Within ML-BEEF-vdW, HfGe2 (Fddd) is found to have a predicted band gap of 0.00 eV.

Within ML-r2SCAN+rVV10, a (112)-oriented Ag₂Te₃ surface (C2/m) is found to have a surface energy of 0.38 J m-2.

Ta₂AuC (P6₃/mmc) was studied in ML-r²SCAN, where its modulus of elasticity in shear equals 88 GPa.

ZnO(000-1) with a Mo₃Ga overlayer was studied in ML-r2SCAN with HSE06 band edges (remark: this method failed a lab check), where its electron barrier height equals 0.06 eV.